Q: What does ML-DFT-r2SCAN give for AlHfF₇ (Pnma)?
A: The static dielectric constant κ is 7.

Q: What does ML-DFT-r2SCAN give for FeMnCoSi₂ (I4̄m2)?
A: The heat of formation is -0.3 eV atom⁻¹.

Q: What does ML-DFT-r2SCAN give for the ScAu/CdZnTe₂(001) contact?
A: The interface energy E_int is 0.0 J m⁻².

Task: estimate the ML-DFT-r2SCAN result for Sc4MgNi5 (P4/mmm).
Answer: predicted electronic band gap 0.0 eV

Q: What does ML-DFT-r2SCAN give for Ba2Sn2Cu3 (C2/m)?
A: The predicted electronic band gap is 0.0 eV.

Q: What does an ML model of the study of adsorption in HSE06 (starting from r2SCAN+rVV10's structures) give for a (001)-oriented MgCu₂Zn₄ surface (I4/mmm)?
A: The CO adsorption energy (HSE06) is -0.5 eV.

Q: What does ML-r2SCAN+rVV10 give for a (0001)-oriented ZrW₂N₄ surface (P6mm)?
A: The work function φ is 5.2 eV.

Task: estimate the ML-DFT-r2SCAN result for a (0001)-oriented Zn₂Ti₅O₁₂ surface (P6̄2c).
Answer: valence band maximum below the vacuum level 7.0 eV